Properties predicted by machine learning (not calculations):

ML-DFT (r2SCAN) predicts that orthorhombic Al3Co5RuPt11 (Amm2, orthorhombic) has an estimated band gap E_g of 0.0 eV. ML-rev-vdW-DF2 predicts that hexagonal ordered Al0.75In2Ga0.25As (P63/mmc, hexagonal) has an estimated band gap E_g of 0.0 eV.